# Predictions of a model fitted to DFT (not calculations)

Calculations on TaAl3 on GaSb(001) with ML-r²SCAN yield an interfacial energy σ of 1.32 J m⁻². With ML-r²SCAN, we obtain for the GaP(100)–Nb3Sb interface an interfacial energy σ of 0.55 J m⁻². Calculations on the Ga2AsP(110)–NbGe2 interface with ML-r²SCAN yield an interfacial energy σ of 1.09 J m⁻². Calculations on the ZnS(110)–CaAu5 interface with ML-r²SCAN yield an interfacial energy σ of -0.01 J m⁻². Calculations on the GaN(000-1)–Ta5B6 interface with ML-r²SCAN yield an interfacial energy σ of 1.69 J m⁻². With ML-r²SCAN, we obtain for the diamond(100)–Zr3In interface an interfacial energy σ of 2.58 J m⁻². Calculations on the 3C-SiC(100)–VPd2 interface with ML-r²SCAN yield an interfacial energy σ of 1.22 J m⁻². Calculations on the SiGe(100)–Yb3Ge5 interface with ML-r²SCAN yield an interfacial energy σ of 0.75 J m⁻². With ML-r²SCAN, we obtain for the AlN(000-1)–TiGe2 interface an interfacial energy σ of 2.03 J m⁻². With ML-r²SCAN, we obtain for YPt3 on GaSb(110) an interfacial energy σ of 0.07 J m⁻². Calculations on the CdS(0001)–YC2 interface with ML-r²SCAN yield an interfacial energy σ of -1.57 J m⁻². Calculations on the Ge(110)–WIr3 interface with ML-r²SCAN yield an interfacial energy σ of 1.08 J m⁻². With ML-r²SCAN, we obtain for the GaAs(100)–AuGa2 interface an interfacial energy σ of 0.77 J m⁻². With ML-r²SCAN, we obtain for the α-Ga2O3(0001)–PtIn2 interface an interfacial energy σ of 1.39 J m⁻². With ML-r²SCAN, we obtain for the Cd2SeTe(110)–VRh interface an interfacial energy σ of 0.80 J m⁻². Calculations on the AlN(10-10)–La2Ni3 interface with ML-r²SCAN yield an interfacial energy σ of 1.29 J m⁻². Calculations on the InAlP2(110)–Be4B interface with ML-r²SCAN yield an interfacial energy σ of 1.32 J m⁻². Calculations on the AlGaAs2(110)–Ti5Si3 interface with ML-r²SCAN yield an interfacial energy σ of 0.84 J m⁻². With ML-r²SCAN, we obtain for YCo2 on diamond(110) an interfacial energy σ of 3.55 J m⁻². Calculations on the InGaP2(001)–Ti3Au interface with ML-r²SCAN yield an interfacial energy σ of -0.56 J m⁻². Calculations on the ZnO(10-10)–WIr3 interface with ML-r²SCAN yield an interfacial energy σ of 2.47 J m⁻². Calculations on ZrBi on O-terminated diamond(001) with ML-r²SCAN yield an interfacial energy σ of -4.64 J m⁻². With ML-r²SCAN, we obtain for the AlGaN2(10-10)–Ni2B interface an interfacial energy σ of 2.01 J m⁻². With ML-r²SCAN, we obtain for the CdZnTe2(110)–Cr3Ge interface an interfacial energy σ of 1.80 J m⁻². Calculations on the Ga2AsP(110)–TiPt8 interface with ML-r²SCAN yield an interfacial energy σ of 0.08 J m⁻². Calculations on the β-Ga2O3(100)–Mg interface with ML-r²SCAN yield an interfacial energy σ of -5.30 J m⁻². With ML-r²SCAN, we obtain for the 4H-SiC(000-1)–TaMoN interface an interfacial energy σ of 0.31 J m⁻². With ML-r²SCAN, we obtain for the AlGaN2(0001)–Nb3Te interface an interfacial energy σ of 0.64 J m⁻². Calculations on the AlGaAs2(001)–Ti5Si3 interface with ML-r²SCAN yield an interfacial energy σ of 0.60 J m⁻². With ML-r²SCAN, we obtain for the AlAs(110)–CoGa interface an interfacial energy σ of 1.04 J m⁻². With ML-r²SCAN, we obtain for the ZnS(001)–TiNi2Ga interface an interfacial energy σ of 0.38 J m⁻². Calculations on the GaN(10-10)–Mo5Si3 interface with ML-r²SCAN yield an interfacial energy σ of 2.06 J m⁻².